Estimated by a model fitted to DFT

Within estimated HSE06, Lu on Hf's site next to Zr on Hf's site in HfO2 (space group Pca21) (remark: shallow levels aren't counted) is found to have a charge-state transition level (0/+1) referenced to the VBM of 0.46 eV.